Estimates, from a fitted model

# ML-estimated direct gap [eV]; ML-estimated formation energy [eV/at.]; ML-estimated room-temperature thermal conductivity [W/(m K)]; ML-estimated average atomic volume [Å³ per atom]; ML-estimated band gap [eV]
PdRb2N2: 1.87 -0.19 2.24 22.8 1.3
Mn2Nb2O7: 2.62 -2.65 2.41 11.75 2.6
CsCa0.91Tm0.09Cl0.75Br2.25: 6.42 -2.40 0.68 35.5 6.5
K2SCl6: 3.40 -1.14 0.97 26.1 2.5
Ga3NaSe5 (space group R32): 2.72 -0.89 1.23 25.5 2.7
C0.96S0.04N (space group P63mc): 4.39 0.37 80 9.23 4.2
Ge0.74Sn0.26S: 1.45 -0.41 1.01 21.8 1.4
SbNO: 3.03 -0.48 5.9 17.89 2.6